Values estimated by a neural network for materials that may not exist (not first-principles results)

When Sr11GeV24O72 [No. 6] is calculated with ML-r2SCAN, the effective mass of a hole (m*_h) is 14.1 m_0.
When SrTa4O11(10-12) with a Sb(0001) overlayer is calculated with ML-r2SCAN+rVV10 with HSE06 band edges (remark: this method failed a lab check), the n-type SBH is 1.62 eV.
We ran ML-r2SCAN+rVV10 on Ba4Na4Y4H3Cl21 [No. 163] and found that its conduction-band effective mass is 7.1 m_0.
When Ba2CaWN4 [No. 70] is calculated with ML-HSE06, the clamped-ion dielectric permittivity ε(∞) is 5.23.
We ran ML-PBEsol on the (100) surface of Zr6Pd7Al16 [Fm-3m] and found that its surface energy is 1.96 J m⁻².
We ran ML-PBEsol on Sr2MgUO6 [P21/c] and found that its predicted band-gap energy is 1.84 eV.
We ran ML-r2SCAN on amorphous Al2O3 with a V3Au metal gate (remark: a learned potential made the glass; this method failed a lab check) and found that its eWF is 4.15 eV.
We ran ML-r2SCAN+rVV10 on a film of Ni(111) on Si-terminated Ti3SiC2(0001) (312 MAX structure) (remark: this method failed a lab check) and found that its work of separation is 4.45 J m⁻².
When Pmn21 Cu2ZnSiS4(010) on Fd-3m Ge(110), fit 2 is calculated with ML-r2SCAN+rVV10 with HSE06 band edges, the valence band offset (Cu2ZnSiS4 relative to Ge) is -1.28 eV.
We ran ML-r2SCAN on the (10-11) surface of MgBe2P2 [No. 164] and found that its ionisation energy is 4.36 eV.
We ran ML-r2SCAN on Ba2Pd6AgSb [C2/m] and found that its plasma frequency is 2.61 eV.
We ran ML-r2SCAN on the (101) surface of HoSi2B2Mo6C5 [No. 139] and found that its vacuum work function is 4.25 eV.
We ran ML-HSE06+SOC on the In0.375Ga0.625P0.3125Sb0.6875/InxGa1−xAs (x = 0.6875) heterojunction grown on InAs(110) (remark: this method failed a lab check) and found that its conduction band offset (In0.6875Ga0.3125As relative to In0.375Ga0.625P0.3125Sb0.6875) is -0.67 eV.
We ran ML-r2SCAN+rVV10 with HSE06 band edges on a BP(110)/InGaAs2(112) [zincblende (110)] heterostructure and found that its valence band offset (BP relative to InGaAs2) is -0.16 eV.
When Ir7Zn5 [No. 118] is calculated with ML-r2SCAN, the formation enthalpy is -0.13 eV/atom.
When Zr14TeMoO32 [No. 87] is calculated with ML-HSE06, the predicted band-gap energy is 1.86 eV.